At the ML-r2SCAN+rVV10 level, NaBiGeS4 (P2_1/c) shows a cohesive energy of 3.55 eV per atom.

According to ML-r²SCAN, Ba11SnV24O72 (Pm) has a cohesive energy of 5.96 eV per atom.

At the ML-r2SCAN+rVV10 level, TeBi3 (Im-3m) shows a cohesive energy of 2.52 eV per atom.

According to ML-r²SCAN, LaIn3N4 (Cm) has a cohesive energy of 4.20 eV per atom.

At the ML-r²SCAN level, Na2ThP2 (P-3m1) shows a cohesive energy of 3.99 eV per atom.

According to ML-r2SCAN+rVV10, Y2AgBr3O2 (I-4m2) has a cohesive energy of 5.26 eV per atom.

According to ML-r²SCAN, AlRe3AuO13F (R-3) has a cohesive energy of 5.33 eV per atom.

At the ML-r²SCAN level, Mo2FePt6 (C2/m) shows a cohesive energy of 5.81 eV per atom.

At the ML-r2SCAN+rVV10 level, InGa2O3 (P3m1) shows a cohesive energy of 4.56 eV per atom.

At the ML-r²SCAN level, DyRhIn (Pnma) shows a cohesive energy of 4.88 eV per atom.

According to ML-r²SCAN, CeRaHf10O24 (P1) has a cohesive energy of 7.46 eV per atom.

At the ML-r²SCAN level, FrNiO2 (Cmce) shows a cohesive energy of 4.08 eV per atom.

At the ML-r2SCAN+rVV10 level, RhNiSn2Bi4 (Cm) shows a cohesive energy of 3.58 eV per atom.

According to ML-r²SCAN, Li3ScMo2Rh6 (Immm) has a cohesive energy of 4.77 eV per atom.

At the ML-r²SCAN level, Sc2CoNiAl4 (Amm2) shows a cohesive energy of 4.59 eV per atom.

According to ML-r²SCAN, AgAsO3 (P2_1/c) has a cohesive energy of 3.77 eV per atom.

According to ML-r2SCAN+rVV10, PdSnS3 (C2/m) has a cohesive energy of 3.86 eV per atom.

According to ML-r²SCAN, FrKV2W2O12 (P21) has a cohesive energy of 5.90 eV per atom.

At the ML-r²SCAN level, ScZrTc4 (F-43m) shows a cohesive energy of 6.12 eV per atom.

According to ML-r²SCAN, LaCu2AlGe (P4/nmm) has a cohesive energy of 4.42 eV per atom.

According to ML-r²SCAN, FeZr4Ag5 (P4/mmm) has a cohesive energy of 4.15 eV per atom.

At the ML-r2SCAN+rVV10 level, Cd4AlPTe4 (P1) shows a cohesive energy of 2.69 eV per atom.

According to ML-r²SCAN, Sc2Cd2Ag2AuIn (P-4m2) has a cohesive energy of 3.09 eV per atom.

At the ML-r²SCAN level, Cd5Si5Te4Se6S5 (C222_1) shows a cohesive energy of 3.31 eV per atom.

At the ML-r²SCAN level, Zr4Rh2AlSi (P-6m2) shows a cohesive energy of 5.95 eV per atom.

According to ML-r²SCAN, PbTa2S4 (Pmc2_1) has a cohesive energy of 5.46 eV per atom.

According to ML-r²SCAN, Zn3Co15Si36Pd7Rh14 (C2) has a cohesive energy of 5.13 eV per atom.

At the ML-r²SCAN level, Pu2Pd5Pt5 (F-43m) shows a cohesive energy of 5.26 eV per atom.

According to ML-r²SCAN, La2PdIn9 (I4/mcm) has a cohesive energy of 3.27 eV per atom.

At the ML-r2SCAN+rVV10 level, Gd2ZnNi2Se6S (P-6m2) shows a cohesive energy of 4.35 eV per atom.

According to ML-r²SCAN, Sr2Au4Zn3Ga (P-4m2) has a cohesive energy of 3.01 eV per atom.

According to ML-r²SCAN, Tb2Y2Mn3Fe3Re2 (R-3m) has a cohesive energy of 4.71 eV per atom.